Estimates, from a fitted model

Table. ML-estimated Poisson's ratio.
Sr4Ta6N12F: 0.27
Al₆SnGeB₂C₆: 0.22
W₀.₆Mo₀.₄C₁.₀₀₇ (tungsten molybdenum carbide): 0.20
Zr6FeSiC4 [P63/mmc]: 0.22
Rb₅NbC₈N₈: 0.32
Mn₆H₆OTe: 0.26
P0.9Si0.1: 0.22
Zr₆V₄C₇N₃: 0.22